Estimated by a model fitted to DFT

- Si (silicon), defect pair of vanadium in an interstitial position and nitrogen in an interstitial position: ML-estimated HSE binding energy (positive if they attract) (N_i(-1) + vanadium_i(+1) → N_i–vanadium_i(0)) 2.29 eV
- α-Al2O3, 1NN complex of substitutional Ca on the Al site with the Si-on-O substitution: ML-HSE06 (remark: shallow levels aren't counted) energy of the +5/+3 transition above the valence band top 2.27 eV
- monoclinic ZrO2, single Be atom replacing Zr and Se on the O sublattice side by side: estimated HSE06 binding energy of the +2 complex 3.79 eV
- wurtzite GaN, interstitial Li directly beside Cl occupying one N site: ML-estimated HSE06 (remark: shallow levels aren't counted) ε(+3/+1) above the valence band maximum 2.51 eV
- o-HfO2 in Pca21, nearest-neighbor pair of a H atom at an interstitial site and Nb in place of one Hf atom: ML-HSE06 complex binding energy for total charge +1 0.11 eV
- zinc-blende GaSb, one O atom in place of a host Sb atom adjacent to a single Y atom replacing Ga: ML-estimated HSE06 stabilization energy of the pair in O_Sb(+1) + Y_Ga(0) → O_Sb–Y_Ga(+1) 0.96 eV
- 4H-SiC in P63mc, Pd_C substitution beside a Mg_Si substitution: ML-HSE06 equilibrium binding energy at mid-gap 1.95 eV
- c-BN, one Ba atom in place of a host B atom in the first coordination shell of a single Cl interstitial: ML-HSE06 (remark: shallow levels aren't counted) transition level above valence band (+1/0) 1.46 eV
- litharge-type SnO, +3 state of Co(i): ML-r2SCAN migration energy 1.11 eV
- bixbyite Sc2O3, Fe(i) with charge +2: surrogate r2SCAN long-range migration barrier 1.35 eV
- Hf0.5Zr0.5O2 in hafnia's polar orthorhombic form, with Hf and Zr in alternate (001) planes, Re on Hf's site next to Ta on Zr's site: ML-estimated HSE06 defect-pair binding energy for Re_Hf(-3) + Ta_Zr(0) → Re_Hf–Ta_Zr(-3) 0.49 eV
- wurtzite AlN, tin at an aluminum site next to tellurium in place of one nitrogen atom: ML-HSE06 binding energy with the Fermi level at the valence band's top -1.28 eV
- germanium, Si-on-Ge substitution directly beside a single Cr interstitial: surrogate HSE06 pair binding energy for a Fermi level at mid-gap 0.09 eV
- zinc-blende SiGe in F-43m, Sr on Ge's site next to interstitial C, an ordered alloy: ML-estimated HSE06 binding energy (attraction positive) for Sr_Ge(+1) + C_i(0) → Sr_Ge–C_i(+1) 1.3 eV
- diamond, single Te atom replacing C and B at a site normally held by C side by side: estimated HSE06 charge-conserving binding energy for B_C(-1) + Te_C(0) → B_C–Te_C(-1) 0.62 eV
- alpha-quartz SiO2 in P3221, S substituting for O directly beside Hf substituting for Si: ML-estimated HSE06 binding energy of the +4 complex 2.55 eV